Predictions of a model fitted to DFT for real and hypothetical materials (not first-principles results).

non-crystalline bismuth niobium oxide (Bi₀.₇₇Nb₀.₂₃O₁.₇₃) | ML-r2SCAN+rVV10 (remark: a learned potential made the glass) | density 7.64 g/cm³